Surrogate-model predictions

Calculations on Ca substituting for Al in the first coordination shell of the Zn_La substitutional defect in rhombohedral LaAlO3 (R-3c) with ML-estimated HSE06 (remark: shallow levels aren't counted) yield a transition level above valence band (0/-1) of 0.91 eV.

With ML-predicted HSE06, we obtain for the first-neighbour pair formed by Si occupying one N site and Be at a site normally held by Si in β-Si3N4 (remark: shallow levels aren't counted) a transition level above valence band (+1/0) of 2.53 eV.

With ML-estimated HSE06, we obtain for the first-neighbour pair formed by a single Al atom replacing Hf and substitutional Ni on the Hf site in monoclinic HfO2 (P21/c) (remark: shallow levels aren't counted) a +1/0 level, VBM-referenced of 0.6 eV.

With estimated HSE06, we obtain for As substituting for C next to F replacing a C atom in diamond (C) (remark: shallow levels aren't counted) a location of ε(+2/+1) above the valence band edge of 0.69 eV.

Calculations on the nearest-neighbour configuration of the N_i defect and Li on the Ga sublattice in wurtzite GaN with surrogate HSE06 (remark: shallow levels aren't counted) yield a +2/+1 charge-state transition energy above the VBM of 0.57 eV.

With ML-HSE06, we obtain for Ga occupying one Mo site paired with Mo on the S sublattice at nearest-neighbour distance in 2H-MoS2 (P63/mmc) (remark: shallow levels aren't counted) a thermodynamic -1/-2 level above the valence band of 1.11 eV.

With estimated HSE06, we obtain for the 1NN complex of Na at a site normally held by Cu with the Si_Cu substitutional defect in cuprite (Cu2O) (remark: shallow levels aren't counted) a 0/-1 level relative to the VBM of 1.87 eV.

Calculations on a complex of an Al_B substitution and fluorine at a nitrogen site in cubic BN with ML-predicted HSE06 (remark: shallow levels aren't counted) yield a 0/-2 thermodynamic level (from VBM) of 5.25 eV.